Crystal; Space group; System; Theory; Median lifetime (heat carriers) [ps]
Ti2Ru3Ge2; R3m; at 300 K; ML-r²SCAN; 10.1